Machine-learning estimates, not calculations

Hf$_5$Si$_3$ (10-11)/GeSe (100) interface by ML-estimated r2SCAN+rVV10 (remark: this method failed a lab check: work of separation) → W$_{sep}$ 2.37 J m-2
Bi$_2$Sn$_2$O$_7$ (110)/CaF$_2$ (110) interface by ML-estimated r2SCAN+rVV10 → W$_{sep}$ 0.78 J m-2
TiSi$_2$ (001) (Cmcm)/Ge (111) interface by ML-estimated r2SCAN+rVV10 (remark: this method failed a lab check: work of separation) → W$_{sep}$ 1.84 J m-2
TiPtSn (100)/KMgF$_3$ (100) interface by ML-estimated r2SCAN+rVV10 → W$_{sep}$ 0.44 J m-2
Rh (111)/V$_3$B$_4$ (110) interface by ML-estimated r2SCAN+rVV10 → W$_{sep}$ 4.98 J m-2
VIr$_3$ (111)/Mo$_2$GaC (0001) interface by ML-estimated r2SCAN+rVV10 → W$_{sep}$ 5.87 J m-2
Pna21 MgGeN2(100) on Fd-3m C(111) by ML-estimated r2SCAN+rVV10 → W$_{sep}$ 3.53 J m-2
P-3m1 PdTe2(0001) on P63/mmc Ta2AlC(0001) by ML-estimated r2SCAN+rVV10 → W$_{sep}$ 2.78 J m-2
Cr (110) on Si$_3$N$_4$ (0001) (α-silicon nitride type) by ML-estimated r2SCAN+rVV10 (remark: this method failed its lab check) → W$_{sep}$ 3.16 J m-2
HfRu (110)/TaRu (110) interface by ML-estimated r2SCAN+rVV10 → W$_{sep}$ 5.01 J m-2
Sn (100) on FeB-type TiB (210) by ML-estimated r2SCAN+rVV10 (remark: this method has passed no lab check, and failed one on pairs that react) → W$_{sep}$ 2.4 J m-2
GaAs (110)/KZnF$_3$ (100) interface by ML-estimated r2SCAN+rVV10 → W$_{sep}$ 0.59 J m-2
TiSe (10-10)/Hf$_2$S (10-12) interface by ML-estimated r2SCAN+rVV10 → W$_{sep}$ 2.69 J m-2
Ba$_3$SnO (110)/TiTc (100) interface by ML-estimated r2SCAN+rVV10 → W$_{sep}$ 1.75 J m-2
TiSi$_2$ (010) (Cmcm)/BaMoO$_3$ (100) interface by ML-estimated r2SCAN+rVV10 → W$_{sep}$ 2.93 J m-2
Pm-3m LaMg(100) on Fm-3m LaSb(100) by ML-estimated r2SCAN+rVV10 → W$_{sep}$ 1.25 J m-2
B (01-12)/BaGeF$_6$ (10-10) interface by ML-estimated r2SCAN+rVV10 → W$_{sep}$ 0.75 J m-2
Ti$_3$AlC$_2$ (0001)/4H SiC (0001)A interface by ML-estimated r2SCAN+rVV10 (remark: this method failed a lab check: work of separation) → W$_{sep}$ 5.46 J m-2
PdHg (101)/Si$_2$N$_2$O (010) interface by ML-estimated r2SCAN+rVV10 (remark: this method failed a lab check: work of separation) → W$_{sep}$ 1.26 J m-2
I4/mcm Mo2B(211) on I4/mmm Ba2ZrO4(001) by ML-estimated r2SCAN+rVV10 (remark: this method failed a lab check: work of separation) → W$_{sep}$ 1.22 J m-2
P21212 Pd7Se4(100) on P6/mmm FeSn(20-21) by ML-estimated r2SCAN+rVV10 → W$_{sep}$ 2.46 J m-2
Fm-3m Ag(111) on Pnma Ni2Ge(100) by ML-estimated r2SCAN+rVV10 → W$_{sep}$ 2.08 J m-2
Pnma SrRuO3(010) on P4mm BaTiO3(100) by ML-estimated r2SCAN+rVV10 (remark: this method failed a lab check: work of separation) → W$_{sep}$ 3.01 J m-2
Ag (110)/KLaO$_2$ (10-14) interface by ML-estimated r2SCAN+rVV10 (remark: this method failed a lab check: work of separation) → W$_{sep}$ 0.62 J m-2